Within ML-HSE06, C_{N} in orthorhombic Y₄GaN₅ (Pmn2₁) (remark: further charges may be stable) is found to have a (+1/0) donor level above the valence band of 0.44 eV.
a half-Heusler LiAlGe (100)/trigonal silica (01-11) junction was studied in ML-r²SCAN+rVV10 with HSE06 band edges, where its VBO (film − the substrate) equals 5.49 eV.
The (10-11) facet of hexagonal Pd₃Sc₂S₆ (P6₃/mmc) was studied in ML-r²SCAN, where its ionisation energy equals 5.45 eV.
orthorhombic Li₃BiO₄ (Pnma) was studied in ML-DD-RSH-CAM with spin-orbit coupling, where its estimated bandgap energy equals 4.59 eV.
Neutral V_{O} in huntite-type PrFe₃(BO₃)₄ (O-rich chemical potentials) was studied in ML-r²SCAN+U, where its ΔEf equals 4.61 eV.
Within ML-r²SCAN+rVV10, the (121) facet of orthorhombic LiHfSbS₄ (Imma) is found to have an ionisation energy of 5.54 eV.
Within ML-r²SCAN, orthorhombic ZrCu₂Zn₁₀ (Fmmm) is found to have a plasma frequency ωp of 4.87 eV.
Within ML-r²SCAN, crystalline MoNbN2 on amorphous ZrO2 with 4.5 O/nm² between them (remark: a learned potential made the glass; this method failed a lab check) is found to have an effective work function of 4.81 eV.
orthorhombic Mn₁₂Ga₂SiGe (Pmmm) was studied in ML-r²SCAN, where its incompressibility equals 86 GPa.
Within ML-HSE06+SOC, a Ga₀.₆₈₇₅Al₀.₃₁₂₅Sb/In₀.₂₅Al₀.₁₂₅Ga₀.₆₂₅As₀.₁₂₅Sb₀.₈₇₅ heterostructure on InAs(001) (remark: this method failed a lab check) is found to have a VBO (first layer − the second layer) of -0.08 eV.
Within ML-DD-RSH-CAM, Nb on O's site in Ba2CaTeO6 (Fm-3m) (remark: further charges may be stable) is found to have an acceptor ionization energy (0/-1) of 4.98 eV.
Within ML-r²SCAN, (Ta,Cs)Ox-inserted amorphous SiO₂/HfO₂ (inserted cations: 75% Ta, 25% Cs) (remark: a learned potential made the glass; this method failed a lab check; the HfO2 is largely crystalline) is found to have a Vt shift of -0.804 V.
Within ML-r²SCAN+rVV10 with HSE06 band edges, Im-3m Nb(111) on I41/amd ScVO4(101) (remark: this method failed a lab check) is found to have an Ec − EF at the interface of 0.30 eV.
a cobalt disilicide (111) contact to hafnium disulfide monolayer was studied in ML-r²SCAN+rVV10 with HSE06 band edges (remark: this method failed a lab check), where its Ec − EF at the interface equals 0.37 eV.
Within ML-HSE06 on a learned potential's paths, Mgᵢ migration in orthorhombic BaCaMgP₂ (Cmc2₁) (ion charge: 3, path: the easiest) is found to have an activation energy for migration of 0.80 eV.
Within an ML model of a dielectric-dependent hybrid+SOC, NaNbO3/K0.5Na0.5Nb0.5Sb0.5O3 on SrTiO3(001) (remark: this method failed a lab check) is found to have a VBO (first layer − the second layer) of 0.36 eV.
cubic Lu₅Mg₂₄ (I-43m) was studied in ML-r²SCAN, where its plasma frequency ωp equals 2.93 eV.
an In₀.₁₈₇₅Al₀.₆₈₇₅Ga₀.₁₂₅As/GaSb₀.₅₆₂₅As₀.₄₃₇₅ heterostructure on InP(001) was studied in ML-HSE06+SOC (remark: this method failed a lab check), where its CBO (second layer − the first layer) equals -0.23 eV.
Within ML-r²SCAN, Zr₀.₇₄Si₀.₂Sr₀.₀₆O₁.₉₄ glass (remark: a learned potential made the glass) is found to have a static dielectric constant of 17.9.
Within ML-HSE06+SOC, In0.4375Ga0.5625As0.75P0.25/GaAs on In0.8125Ga0.1875P(001) (remark: this method failed a lab check) is found to have a VBO (first layer − the second layer) of -0.18 eV.
FrKSe2 (Pmmn) was studied in ML-r²SCAN+rVV10, where its formation enthalpy equals -1.09 eV atom⁻¹.
Within ML-r²SCAN, cubic calcium antimonide (Ca₃Sb₂) (Ia-3) is found to have an ε_elec from r2SCAN of 6.23.
Within ML-r²SCAN+rVV10 with HSE06 band edges, a tungsten (111) contact to gallium telluride monolayer (remark: this method failed a lab check) is found to have an Ec − EF at the interface of 1.11 eV.
Within ML-r²SCAN, monoclinic GdSc₅Se₆ (C2/m) is found to have a plasma frequency ωp of 4.53 eV.
an orthorhombic lanthanum indate (001)/tetragonal terbium oxytelluride (101) junction was studied in ML-r²SCAN+rVV10 with HSE06 band edges (remark: 4f levels left out), where its VBO (film − the substrate) equals -2.41 eV.
monoclinic Ca₄Mn₄Se₄SOF₄ (P2₁/c) was studied in ML-r²SCAN (remark: without LO-TO splitting), where its top zone-centre optical mode equals 444 cm^-1.
Within ML-r²SCAN+rVV10, monoclinic C₈H₁₀O₂ (P2₁/c) is found to have a formation enthalpy of -0.23 eV atom⁻¹.
Within ML-HSE06+SOC, an In₀.₄₃₇₅Ga₀.₅₆₂₅As₀.₄₃₇₅Sb₀.₅₆₂₅/MgTe₀.₅Se₀.₅ heterostructure on InAs(110) (remark: this method failed a lab check) is found to have a VBO (first layer − the second layer) of 1.55 eV.
monoclinic VNbO₄ (P2₁) was studied in ML-r²SCAN, where its G equals 90 GPa.
Within ML-HSE06, monoclinic K₄U₃H₆PbCl₂₇ (C2/c) is found to have an estimated bandgap energy of 3.21 eV.
a trigonal Cs₂PtC₂ (11-20)/cubic beryllium sulfide (110) junction was studied in ML-r²SCAN+rVV10 with HSE06 band edges, where its VBO (film − the substrate) equals 3.57 eV.
Within ML-r²SCAN with HSE06 band edges, a LaRu₂/aluminum nitride (000-1) Schottky junction (remark: this method failed a lab check) is found to have an Ec − EF at the interface of 2.92 eV.